Estimates from a network trained on simulations for materials that may not exist (not simulated directly)

Formula  Symmetry  System  Theory  Remark  Result
yttrium pentaphosphate (YP5O14)  C2/c  indium dopant on an oxygen site  ML-r²SCAN with HSE06 band edges  further charges may be stable  transition level above valence band (+1/0) 4.01 eV
Li2Sr4O10 (021) surface  C2/m  -  ML-r²SCAN  -  surface energy 0.47 J/m²
GaBiO3  Cc  -  ML-G0W0 with spin-orbit coupling  -  estimated band gap 4.04 eV
Tl2PbSe2O8 (10-11) surface  R-3m  from the bulk band edges  ML-r²SCAN+rVV10  -  ionization energy 6.35 eV
GeSeS3 (110) surface  C2  from the bulk band edges  ML-r²SCAN+rVV10  -  ionization energy 5.92 eV
amorphous Ge31Si24Te36Se9 (at.%)  -  -  ML-r²SCAN+rVV10  a learned potential made the glass  density 4.64 g/cm³
amorphous Zr0.77Si0.23O1.11N0.6  -  -  ML-r²SCAN+rVV10  a learned potential made the glass  Young's modulus 140 GPa
Ag2WF8  P2_1/m  T = 300 K  ML-r²SCAN  -  isotopically pure lattice thermal conductivity 0.57 W/(m K)
La(ReO3)3·2H2O  P2_12_12_1  -  ML-r²SCAN+rVV10  -  electron effective mass 6.8 electron masses
MnMgK3F12  R-3  -  ML-r²SCAN+U  -  electron effective mass 11.6 electron masses
Co7Te6O18I2  R-3  -  ML-r²SCAN+U and HSE06  -  electronic permittivity 4.16
In3Cu/a-ZrO2 interface  -  -  ML-r²SCAN  a learned potential made the glass; this method failed a lab check  effective work function 4.03 eV
Fm-3m Na2Te(110) on Fm-3m BaF2(111)  -  -  ML-r²SCAN+rVV10 with HSE06 band edges  -  valence offset (film less substrate) 4.55 eV
KYS2(0001) (R-3m)/SrMg2Sb2(0001) (P-3m1), coincidence cell 2  -  -  ML-r²SCAN+rVV10  this method failed a lab check  work of separation 0.23 J/m²
C19H16N4O  Cc  -  ML-r²SCAN  -  mean linear thermal expansion at 300 K 21.1 ppm/K
Tl2Ti2O5  C2/m  (11-2) surface, from the bulk band edges  ML-HSE06  -  ionization energy 6.17 eV